Learned estimates of DFT results

ML-r2SCAN meta-GGA gives HfSi deposited on H-terminated diamond(001) a γ_int of 2.28 J m-2.
ML-r2SCAN meta-GGA predicts that orthorhombic Zr2Co2In (Cmmm, no. 65) has a plasma energy of 3.13 eV.
an ML model of the study of adsorption in HSE06 (starting from r2SCAN's structures) gives tetragonal BaTi3Ga5Hg2Au6 (103) (I4/mmm, no. 139) a Cl adsorption energy (HSE06) of -1.97 eV.
ML-r2SCAN meta-GGA gives rhombohedral V6EuS12 (R-3, no. 148) a bulk modulus of 49.7 GPa.
ML-r2SCAN meta-GGA predicts that a largely disordered BeMo gate electrode on a-HfO2, interfacial oxygen 2 nm⁻² (remark: a learned potential made the glass) has a work of adhesion Wad for rigid separation of 2.93 J m-2.
ML-r2SCAN with HSE06's shift predicts that amorphous La69Si16Hf15 oxide (remark: a learned potential made the glass; this method failed a lab check) has an estimated Tauc optical gap of 5.41 eV.
ML-r2SCAN+rVV10 with HSE06 band edges predicts that InP(110)/ZnSe(110) has a VBO (InP − ZnSe) of 0.41 eV.
ML-r2SCAN+rVV10 gives amorphous Sc49Hf45Zr6 oxynitride with 36% N (remark: a learned potential made the glass) a per-atom formation energy of -3.01 eV per atom.
ML-r2SCAN meta-GGA gives tetragonal Co4InGe6 (I-42m, no. 121) an estimated Eg of 0.00 eV.
ML-r2SCAN+U predicts that monoclinic AgCo2O4 (P2/c, no. 13) has a G-modulus of 43.6 GPa.
ML-r2SCAN meta-GGA predicts that rhombohedral Np4Cd8InFe3O24 (R3c, no. 161) has an estimated Eg of 0.80 eV.
ML-r2SCAN+U predicts that the (101) surface of Li10MnO6 (Pnma) (from the bulk band edges) has an ionisation energy of 2.94 eV.
ML-r2SCAN+rVV10 with HSE06 band edges gives an Y(0001) contact to Bi2Te3 monolayer (remark: this method failed a lab check) an n-SBH of -0.68 eV.
ML-r2SCAN meta-GGA predicts that tetragonal Y15InW16N48 (P4/mmm, no. 123) has a ΔEf of -1.05 eV per atom.
ML-r2SCAN+rVV10 with HSE06 band edges predicts that N_{O} in monoclinic C10H8Cl4O6Pb (C2/c, no. 15) (remark: further charges may be stable) has a donor level (+1/0) above Ev of 0.60 eV.
ML-r2SCAN+U gives orthorhombic Mo2O(PO4)2 (Pnma, no. 62) a ΔEf of -2.25 eV per atom.